Q: What does ML-r2SCAN meta-GGA give for SrCa4Ta2ZnO11 (P21)?
A: The predicted band gap is 4.40 eV.

Task: estimate the ML-r2SCAN meta-GGA result for MgPt4Zn3 (I4/mmm).
Answer: bulk modulus 184 GPa

Q: What does ML-r2SCAN with HSE06's shift give for glassy zirconium tungsten oxide (W/(Zr+W) = 0.2) (remark: a learned potential made the glass; this method failed a lab check)?
A: The predicted Tauc gap is 4.23 eV.

Q: What does ML-r2SCAN+rVV10 give for amorphous In36Sn24Al21Au19 oxide (remark: a learned potential made the glass)?
A: The volumetric mass density is 6.62 g cm⁻³.